Within ML-r2SCAN meta-GGA, the (001) surface plane of monoclinic Cr2MnV8 [C2/m] is found to have a work function of 3.76 eV.